Formula	Space group	Case	Theory	Remark	Ionization potential [eV]
CaVO(AsO4)	P21	(100) facet, from the bulk band edges	ML-DFT-r2SCAN	-	5.2
Zn2MoO5	Pna21	(110) facet, from the bulk band edges	ML-DFT-r2SCAN	-	7.4
xenotime-type holmium(III) arsenate	-	(105) facet, from the bulk band edges	ML-DFT-HSE06	4f levels left out	9.0
ScAlSb2	P-4m2	(112) facet, from the bulk band edges	ML-DFT-HSE06	-	5.1
CsNa2RuBr4Cl7	R3	(01-12) facet, from the bulk band edges	ML-r2SCAN+rVV10	-	6.7
YScAs2O7	Cmcm	(113) facet, from the bulk band edges	ML-DFT-HSE06	-	7.5
Nb2O5	C2/c	(110) surface, from the bulk band edges	ML-DFT-r2SCAN	-	7.1
RhSbSe3	Pnma	(021) facet, from the bulk band edges	ML-DFT-HSE06	-	5.2